BaCa2ZnO4 (Cmcm), (001) surface, from the bulk band edges by ML-r2SCAN meta-GGA → ionization potential 4.5 eV
Mg7Ca6H26 (Immm, no. 71) by ML-r2SCAN meta-GGA → hole mass 1.3 m_e
Fe3Dy4Gd2Si6 (C2/m, no. 12) by ML-r2SCAN, quasi-harmonic to first order → mean linear thermal expansion at 300 K by r2SCAN 10 10⁻⁶/K
Zn3La3Ba3Sb3P2O23 (P-1, no. 2) by ML-r2SCAN meta-GGA → shear modulus 44 GPa
PbAgCsF6 (P312, no. 149) by ML-r2SCAN meta-GGA → hole mass 38 m_e
GaAs3O9 (Cc, no. 9) by ML-r2SCANh (remark: without LO-TO splitting) → highest zone-center phonon 1025 cm-1
monolayer GaTe on PdTe2 by ML-r2SCAN+rVV10 with HSE06 band edges (remark: this method failed a lab check) → electron barrier 1.0 eV
amorphous silicon strontium aluminum oxide (Sr/(Si+Sr+Al) = 0.25, Al/(Si+Sr+Al) = 0.16) by ML-r2SCAN meta-GGA (remark: a learned potential made the glass) → static dielectric constant 6.9
AlN(0001)/YRh5 interface by ML-r2SCAN meta-GGA → interface energy 1.1 J/m²
ZnIrCoV (F-43m, no. 216) by ML-r2SCAN meta-GGA → formation energy -0.4 eV/atom
Rb2Ge2O5 (C2/m) by ML-r2SCAN meta-GGA → hole mass 7 m_e
amorphous Y53Ga34Al13 oxynitride with 27% N by ML-r2SCAN meta-GGA (remark: a learned potential made the glass) → formation energy -2.6 eV/atom
Ca2Sr(011) surface (Immm, no. 71) by ML-r2SCAN meta-GGA → surface energy 0.5 J/m2
a-As-Se-Ge (38 at.% Se and 21 at.% Ge, balance As) by ML-r2SCAN+rVV10 (remark: a learned potential made the glass) → Young's modulus 22 GPa
P21/c ZrO2(11-1) on F-43m ZnSe(110) by ML-r2SCAN+rVV10 with HSE06 band edges → valence offset (film less substrate) -2.3 eV
ZrZnN2(100) surface (I-4m2, no. 119) by ML-r2SCAN meta-GGA → ionization potential 4.1 eV